Surrogate-model predictions

Calculations on Fm-3m Ag(111) on Pnma YCrO3(001) with ML-r²SCAN+rVV10 (remark: this method failed a lab check: work of separation) yield an ideal work of separation (W$_{sep}$) of 1.04 J m⁻².

With ML-r²SCAN+rVV10, we obtain for Fm$\bar{3}$m DyH$_2$(111) deposited on R$\bar{3}$m PtCoO$_2$(0001) an ideal work of separation (W$_{sep}$) of 4.95 J m⁻².

With ML-r²SCAN+rVV10, we obtain for P6/mmm VB$_2$(10$\bar{1}$2) deposited on Pm$\bar{3}$m Mg$_3$NF$_3$(100) (remark: this method failed a lab check: work of separation) an ideal work of separation (W$_{sep}$) of 2.27 J m⁻².

With ML-r²SCAN+rVV10, we obtain for Imm2 Cu2SnTe3(010) on P63/mmc Ta4AlC3(0001) an ideal work of separation (W$_{sep}$) of 2.29 J m⁻².

With ML-r²SCAN+rVV10, we obtain for P6$_3$/mmc Ta$_2$GaC(0001) deposited on Pm$\bar{3}$m ThTe(110) an ideal work of separation (W$_{sep}$) of 2.87 J m⁻².

Calculations on I$\bar{4}$3d Y$_2$C$_3$(110) deposited on P4/mbm V$_3$B$_2$(110) with ML-r²SCAN+rVV10 yield an ideal work of separation (W$_{sep}$) of 3.4 J m⁻².

With ML-r²SCAN+rVV10, we obtain for I-42d CuAlTe2(110) on Cmcm AgCuS(010) an ideal work of separation (W$_{sep}$) of 0.51 J m⁻².

Calculations on P6$_3$/mmc CuS(0001) deposited on P4/mmm PdHg(101) with ML-r²SCAN+rVV10 yield an ideal work of separation (W$_{sep}$) of 1.44 J m⁻².

Calculations on Cmcm TiSi2(021) on R-3m GeSb2Te4(0001) with ML-r²SCAN+rVV10 (remark: this method failed a lab check: work of separation) yield an ideal work of separation (W$_{sep}$) of 0.52 J m⁻².

Calculations on Pm-3m FeNi3(111) on P42/nmc ZrO2(001) with ML-r²SCAN+rVV10 (remark: this method failed a lab check: work of separation) yield an ideal work of separation (W$_{sep}$) of 1.65 J m⁻².

With ML-r²SCAN+rVV10, we obtain for Cmcm FeAl$_6$(001) deposited on P6$_3$/mmc Tm(0001) an ideal work of separation (W$_{sep}$) of 3.12 J m⁻².

Calculations on P6$_3$/mmc Ti(0001) deposited on Fm$\bar{3}$m ScSb(100) with ML-r²SCAN+rVV10 yield an ideal work of separation (W$_{sep}$) of 2.61 J m⁻².

Calculations on Fm$\bar{3}$m Cs$_2$ZrCl$_6$(110) deposited on P2/c Lu$_2$WO$_6$(001) with ML-r²SCAN+rVV10 yield an ideal work of separation (W$_{sep}$) of 0.6 J m⁻².

With ML-r²SCAN+rVV10, we obtain for Pm$\bar{3}$m LaSn$_3$(100) deposited on P$\bar{6}$2m Pt$_2$Ge(10$\bar{1}$1) an ideal work of separation (W$_{sep}$) of 2.7 J m⁻².

With ML-r²SCAN+rVV10, we obtain for P6/mmm TiB$_2$(10$\bar{1}$2) deposited on P4/mcc NbTe$_4$(100) an ideal work of separation (W$_{sep}$) of 1.86 J m⁻².

With ML-r²SCAN+rVV10, we obtain for P6$_3$/mmc PtSn(10$\bar{1}$0) deposited on P2$_1$/c Pd$_7$Se$_2$(001) an ideal work of separation (W$_{sep}$) of 2.41 J m⁻².

Calculations on Pnma PdGe(011) deposited on I4/mcm W$_2$B(101) with ML-r²SCAN+rVV10 yield an ideal work of separation (W$_{sep}$) of 3.54 J m⁻².

Calculations on Pm$\bar{3}$m ZrRh$_3$(110) deposited on P4$_1$32 Nb$_3$Al$_2$C(110) with ML-r²SCAN+rVV10 yield an ideal work of separation (W$_{sep}$) of 5.1 J m⁻².

Calculations on F-43m GaAs(111)A on P4/nmm LaOF(101) with ML-r²SCAN+rVV10 yield an ideal work of separation (W$_{sep}$) of 1.13 J m⁻².

With ML-r²SCAN+rVV10, we obtain for Pm-3m VTc(110) on Fd-3m La2Sn2O7(100) (remark: this method failed a lab check: work of separation) an ideal work of separation (W$_{sep}$) of 1.91 J m⁻².

With ML-r²SCAN+rVV10, we obtain for C2/m Ni3Sn4(100) on R-3m RbTmO2(0001) (remark: this method failed a lab check: work of separation) an ideal work of separation (W$_{sep}$) of 0.51 J m⁻².

Calculations on P21212 Pd7Se4(010) on P4/nmm CuMnAs(001) with ML-r²SCAN+rVV10 yield an ideal work of separation (W$_{sep}$) of 2.66 J m⁻².

With ML-r²SCAN+rVV10, we obtain for I4/mcm TiSb$_2$(101) deposited on I4/mcm Zr$_2$Si(101) an ideal work of separation (W$_{sep}$) of 3.1 J m⁻².

With ML-r²SCAN+rVV10, we obtain for P4$_2$/mnm IrO$_2$(101) deposited on I4$_1$/a SrWO$_4$(101) (remark: this method failed a lab check: work of separation) an ideal work of separation (W$_{sep}$) of 0.88 J m⁻².

With ML-r²SCAN+rVV10, we obtain for Fm$\bar{3}$m ScSb(100) deposited on P4$_2$/mnm CoF$_2$(101) (remark: this method failed a lab check: work of separation) an ideal work of separation (W$_{sep}$) of 0.89 J m⁻².

Calculations on P4/mcc TaTe$_4$(100) deposited on I$\bar{4}$2d AgInS$_2$(110) with ML-r²SCAN+rVV10 (remark: this method failed a lab check: work of separation) yield an ideal work of separation (W$_{sep}$) of 0.39 J m⁻².

With ML-r²SCAN+rVV10, we obtain for Pa$\bar{3}$ PdSb$_2$(110) deposited on Pm$\bar{3}$m TbHg(110) an ideal work of separation (W$_{sep}$) of 2.3 J m⁻².

Calculations on Fm$\bar{3}$m TmN(100) deposited on P$\bar{3}$m1 MgBr$_2$(0001) with ML-r²SCAN+rVV10 yield an ideal work of separation (W$_{sep}$) of 0.35 J m⁻².

Calculations on Pm$\bar{3}$m VTc(110) deposited on Fd$\bar{3}$m Ca$_2$Ta$_2$O$_7$(110) with ML-r²SCAN+rVV10 (remark: this method failed a lab check: work of separation) yield an ideal work of separation (W$_{sep}$) of 1.01 J m⁻².

Calculations on Fm$\bar{3}$m LaH$_2$(111) deposited on I$\bar{4}$2d AgGaSe$_2$(101) with ML-r²SCAN+rVV10 (remark: this method failed a lab check: work of separation) yield an ideal work of separation (W$_{sep}$) of 1.65 J m⁻².

With ML-r²SCAN+rVV10, we obtain for Pm$\bar{3}$m LaZn(100) deposited on P6$_3$/mmc PtSn(10$\bar{1}$1) an ideal work of separation (W$_{sep}$) of 3.25 J m⁻².

With ML-r²SCAN+rVV10, we obtain for the ZnGa$_2$O$_4$(001)/CuZn(110) interface (remark: this method failed a lab check: a work of adhesion's change between two substrates) a separation work of 1.06 J m⁻².